Surrogate-model predictions

We ran surrogate r²SCAN on V_B-mediated Sr_B diffusion in boron nitride (No. 216) (zinc-blende, q = -4) and found that its migration barrier is 3.64 eV. We ran ML-estimated HSE06 on V_C-mediated Sc_C diffusion in carbon (No. 227) (diamond-cubic, q = -2) and found that its migration barrier is 8.25 eV. When P migration by the interstitial mechanism in SiC (F-43m) (3C, charge +5) is calculated with estimated HSE06, the migration barrier is 3.8 eV. We ran surrogate r²SCAN on interstitial iron diffusion in germania (No. 136) (rutile, q = +3) and found that its migration barrier is 0.85 eV. We ran surrogate r²SCAN on interstitial calcium diffusion in boron arsenide (No. 216) (zinc-blende, q = +2) and found that its migration barrier is 1.93 eV. We ran estimated r²SCAN on interstitial germanium diffusion in tungsten diselenide (No. 194) (bulk 2H, q = 0) and found that its migration barrier is 0.97 eV. When interstitial nitrogen diffusion in magnesium oxide (No. 225) (rock-salt, q = -3) is calculated with ML-estimated HSE06, the migration barrier is 2.14 eV. When interstitial fluorine diffusion in nickel monosilicide (No. 62) (orthorhombic) is calculated with ML-estimated r²SCAN, the migration barrier is 0.56 eV. When C migration by the interstitial mechanism in GaP (F-43m) (zinc-blende, charge -2) is calculated with ML-predicted r²SCAN, the migration barrier is 1.11 eV. We ran surrogate r²SCAN on interstitial chromium diffusion in zinc selenide (No. 216) (zinc-blende, q = +2) and found that its migration barrier is 0.66 eV. We ran estimated HSE06 on V_O-mediated F_O diffusion in titanium dioxide (No. 136) (rutile, q = +1) and found that its migration barrier is 1.94 eV. We ran ML-predicted HSE06 on interstitial chromium diffusion in gallium arsenide (No. 216) (zinc-blende, q = +3) and found that its migration barrier is 1.29 eV. We ran surrogate r²SCAN on Ga migration by the interstitial mechanism in Cu2O (Pn-3m) (cuprite, charge +3) and found that its migration barrier is 0.6 eV. When Mn migration by the interstitial mechanism in SiGe (F-43m) (ordered zinc-blende, charge +2) is calculated with surrogate r²SCAN, the migration barrier is 0.71 eV. When V_O-mediated As_O diffusion in aluminum oxide (No. 167) (corundum, q = -1) is calculated with estimated r²SCAN, the migration barrier is 4.67 eV. When interstitial titanium diffusion in silicon nitride (No. 176) (β-phase, q = +4) is calculated with ML-predicted r²SCAN, the migration barrier is 0.58 eV.